{"formula": "Al5TlGa2As8", "sg": "P-4", "xc": "ML-GW (G₀W₀@r2SCAN)", "estimated band gap [eV]": 1.75}
{"formula": "tetragonal Ca₂RuH₂", "sg": "I4/mmm", "xc": "ML-DFT-HSE06", "estimated band gap [eV]": 0.00}
{"formula": "Sc3AlIr2O10", "sg": "Cc", "xc": "ML-DFT-HSE06", "estimated band gap [eV]": 1.32}
{"formula": "orthorhombic K₂NbAgAs₆S₉O₄", "sg": "Fddd", "xc": "ML-DFT-HSE06", "estimated band gap [eV]": 2.06}
{"formula": "rhombohedral Si₂Se₃", "sg": "R3̄c", "xc": "ML-G0W0 with spin-orbit coupling", "estimated band gap [eV]": 3.14}
{"formula": "triclinic LiAcHf₄Sc₁₅O₃₉", "sg": "P1", "xc": "ML-DFT-HSE06", "estimated band gap [eV]": 1.81}
{"formula": "orthorhombic Na₆MgAl₄CrO₁₂", "sg": "Pccm", "xc": "ML-DFT-HSE06", "estimated band gap [eV]": 3.40}
{"formula": "orthorhombic Ba₃YAg₃Bi₂F₁₈", "sg": "Pbcm", "xc": "ML-GW (G₀W₀@r2SCAN)", "estimated band gap [eV]": 6.14}
{"formula": "orthorhombic Ca₃IrZn₂", "sg": "Pnma", "xc": "ML-DFT-HSE06", "estimated band gap [eV]": 0.00}
{"formula": "Ac2HfGeSb2O4", "sg": "P63mc", "xc": "ML-DFT-HSE06", "estimated band gap [eV]": 0.29}
{"formula": "monoclinic Al₂Sn₂Y₇", "sg": "C2/c", "xc": "ML-DD-r2SCANH with spin-orbit coupling", "estimated band gap [eV]": 0.63}
{"formula": "monoclinic Rb₂KLaSb₂", "sg": "P2/c", "xc": "ML-DFT-HSE06", "estimated band gap [eV]": 1.58}
{"formula": "NaHSeO4", "sg": "P21/c", "xc": "ML-DFT-HSE06", "estimated band gap [eV]": 5.89}
{"formula": "cubic Li₃AgO", "sg": "Pm3̄m", "xc": "ML-DFT-HSE06", "estimated band gap [eV]": 0.00}
{"formula": "tetragonal CaAl₂GeN₄", "sg": "I4̄2m", "xc": "ML-DD-r2SCANH with spin-orbit coupling", "estimated band gap [eV]": 4.94}
{"formula": "trigonal LaZrCu₂GeSi", "sg": "P3m1", "xc": "ML-DFT-HSE06", "estimated band gap [eV]": 0.00}